Machine-learning estimates, not calculations

compound	system	method	result
4H-SiC	1NN complex of one Sc atom in place of a host Si atom with one Lu atom in place of a host Si atom	estimated HSE06	binding energy (positive if they attract) (Lu_Si(-1) + Sc_Si(-1) → Lu_Si–Sc_Si(-2)) -0.47 eV
zinc-blende SiGe	O on Si's site next to Sn on Ge's site, an ordered alloy	estimated HSE06	pair binding energy for a Fermi level at the conduction band's bottom 0.64 eV